Machine-learning estimates for real and hypothetical materials:

PbSnO3/CaSnO3 on BaHf0.25Ti0.75O3(001) by an ML model of a dielectric-dependent hybrid + spin-orbit coupling (remark: this method failed a lab check) -> valence band offset ΔE$_v$ (positive if lower in the second layer) 1.21 eV